Machine-learning estimates for possibly hypothetical materials.

[ML-r2SCAN] Na2MgSc10O16F2 (P3m1): formation energy = -3.61 eV per atom
[ML-HSE06] Ag2MgGeS4 (I-4), Sm-on-Ge substitution (remark: further charges may be stable; 4f levels left out): (0/-1) acceptor level above the valence band = 0.46 eV
[ML-r2SCAN+rVV10 with HSE06 band edges] film of SrSnO3(010) [Pnma] on Bi2O2Se(112) [I4/mmm], lattice match 2: VBM of SrSnO3 relative to Bi2O2Se = -1.59 eV
[ML-r2SCAN] Y10AuV5S4 (P4/mmm), (001) surface: surface formation energy = 0.84 J m⁻²
[ML-HSE06] triclinic C12H12BIN2O3(110) slab (#2), from the bulk band edges: ionization energy = 6.05 eV
[ML-r2SCAN] hexagonal Ba4Al5 (#194) (remark: without LO-TO splitting): maximum zone-center phonon frequency (no LO-TO splitting) = 306 cm-1
[ML-r2SCAN] monoclinic Ca36MgFe2Te30S9 (#8): bulk modulus B0 = 39.1 GPa
[ML-r2SCAN] orthorhombic Cd2ZrO4 (#61): electronic contribution to the dielectric constant from r2SCAN = 4.68